These calculated values have been blurred a little, so none is exact

| Formula | System | Functional | Transition level above valence band (0/-1) [eV] |
|---|---|---|---|
| Si | C_Si–N_i | approximate DFT-HSE06 | 1.05 |
| α-quartz O2Si | C_O–Cu_i | approximate DFT-HSE06 | 5.57 |